Estimates, from a fitted model

compound | ML-estimated refractive index
Al0.9Ga0.1H3O3 | 1.60
MnSrP3O2N5 | 1.93
EuCs4I6 | 1.77
ZnK2Cl4H4O2 | 1.54
LiLu0.99Ho0.01F4 | 1.47
Mg2CuP2O8 | 1.65
Tl2Mn2Se3O12 | 1.87
MoBa3O6 | 2.09
Tl2Fe2S3O12 [P213, No. 198] | 1.76
PdK2Se2O8 | 1.69
NaSrCoF6 | 1.43
Ag2Ge2W2Se9 | 3.34
SnZn2Se4 | 2.67
Rb2CdBr6 | 1.88
CuAl2Ge2O8 | 1.77
In2BeO4 | 1.98
Fe2Sr3Ge3O12 | 1.89
Mg0.3Zn0.7Se | 2.33
Rb4Bi6Br21Cl | 2.13
RuRb2F6 | 1.53
BiP2CS8 | 2.58
WK3S2Br3O18 | 1.75
Dy2ZnS2O14Te2 [P-1, No. 2] | 1.82
KBPd2O3F2 | 1.89
SnCdSb2 | 3.33
Pd2NF | 3.34
BiBr0.66Cl0.34O | 2.40
KAgC2Tl2 | 2.65
Li4.6Fe0.4TeO6 | 1.84
Cr6Mn4BaSiO16 | 2.16
WZn2O4 | 2.33
potassium gallium disulfide | 2.03